Machine-learning estimates, not calculations

## monoclinic HfO2 in P21/c, Al_Hf-Co_i pair
ML-predicted HSE06 results
binding energy (attraction positive) for Al_Hf(-1) + Co_i(+3) → Al_Hf–Co_i(+2): 1.85 eV